These calculated values have been blurred a little, so none is exact.

The short answer is that the approximate HSE energy difference ΔE when replacing N in the fourth GaN atomic layer, measured from the main interface site for As in place of N at the interface of AlN on GaN(0001) (2.85×10¹⁴ per cm²) is about 0.0 eV.
For an interfacial Tl_Ge or Tl_Si defect in the Si$_{0.5}$Ge$_{0.5}$/Si(111) heterostructure (1.95×10¹⁴ per cm²) (remark: the alloy is an ordered stand-in), we find the approximate r²SCAN interfacial segregation energy relative to bulk Si$_{0.5}$Ge$_{0.5}$ to be 0.02 eV.
The E(0/-2) - E$_{VBM}$ for a pair made of substitutional Ga on the Si site and interstitial Cu ($\mathrm{Ga_{Si}}$–$\mathrm{Cu_{i}}$) in alpha-quartz silica (#154) (remark: the host may rearrange around Ga_Si–Cu_i(-2)), according to approximate HSE, is about 6.83 eV.
The E(+2/0) - E$_{VBM}$ obtained with approximate HSE for interstitial H next to interstitial H in α-quartz SiO2 (P3221) (remark: H_i–H_i(+2) is lower with its parts further apart) is 2.5 eV.
Q: What is the approximate HSE ΔE$_m$ for 3D migration for Sb migration by the interstitial mechanism in AlAs (F-43m, zinc-blende, charge +1)? A: about 1.1 eV.
Note on a pair made of substitutional Sn on the In site and a missing In atom ($\mathrm{Sn_{In}}$–$\mathrm{v_{In}}$) in cubic indium oxide (remark: the host may rearrange around Sn_In–v_In(+2); the host may rearrange around Sn_In–v_In(+1)): E(+2/+1) - E$_{VBM}$ with approximate r²SCAN is about -0.36 eV.
At the approximate HSE level, the change in ΔE$_v$ and ΔE$_c$ (GaAs − Ge) for Si_Ge at the GaAs/Ge(110) heterointerface (1.46×10¹⁴ per cm²) is about -0.03 eV.
The approximate HSE number for the E$_{CBM}$ - E(+2/+1) of a pair made of a missing Hf atom and interstitial H ($\mathrm{v_{Hf}}$–$\mathrm{H_{i}}$) in HZO (#7, an ordered alloy) (remark: the host may rearrange around v_Hf–H_i(+2); a lower state of v_Hf–H_i(+2) may be missing; the host may rearrange around v_Hf–H_i(+1)) is 4.70 eV.
The value we adopt for the approximate HSE E$_{bind}$ for neutral defects (positive if bound) of a pair made of substitutional Ga on the Zn site and substitutional Si on the Zn site ($\mathrm{Ga_{Zn}}$–$\mathrm{Si_{Zn}}$) in wurtzite zinc oxide (#186) is about -1.29 eV.
Going by approximate r²SCAN, the (1 0 0) in-plane migration barrier (upper bound) for Fe migration by the interstitial mechanism in Si2N2O (Cmc21, orthorhombic, charge 0, unpaired electrons: 2) should be 2.3 eV.
For an interfacial C_Ge or C_Si defect in the Si$_{0.75}$Ge$_{0.25}$/Si(001) heterostructure (1.69×10¹⁴ per cm²) (remark: the alloy is an ordered stand-in), the approximate HSE interfacial segregation energy relative to bulk Si$_{0.75}$Ge$_{0.25}$ is about -0.1 eV.
For a system consisting of In on Hf's site next to Ti on Hf's site in monoclinic HfO2 (P21/c), the approximate HSE E$_{CBM}$ - E(0/-1) is 4.9 eV.
With approximate r²SCAN, the energy of segregation from the silicon interior to the interface for the Cu interstitial at the interface between Ge and the Si(110) substrate (0.8×10¹⁴ per cm²) (remark: another sort of site lies lower) is 0.0 eV.
Turning to Mg0.3125Zn0.6875O/ZnO on Mg0.3125Zn0.6875O(10−10) (remark: this method failed a lab check: barrier for holes), the approximate HSE06 + SOC valence band step from ZnO to Mg$_{0.3125}$Zn$_{0.6875}$O amounts to -0.28 eV.
System: the orthorhombic SrCaSi (001)/monoclinic Nb$_2$O$_5$ (100) heterointerface; functional: approximate r2SCAN+rVV10 with HSE06 band edges; valence band step from Nb$_2$O$_5$ to SrCaSi: 3.75 eV.
For the interface between Ag (111) and Ga$_2$O$_3$ (0001) (corundum structure), approximate r2SCAN+rVV10 with HSE06 band edges gives the n-type barrier height as about 2.34 eV.
The predicted interfacial segregation energy relative to bulk Si$_{0.25}$Ge$_{0.75}$ for C in place of Ge or Si at the interface of Ge on Si0.25Ge0.75(001) (0.79×10¹⁴ per cm²) (remark: the alloy is an ordered stand-in), using approximate r²SCAN, is -0.02 eV.
System: the tetragonal CuInS$_2$ (110)/cubic LaAlO$_3$ (110) heterointerface; functional: approximate r2SCAN+rVV10 with HSE06 band edges; conduction band step from LaAlO$_3$ to CuInS$_2$: about -0.79 eV.
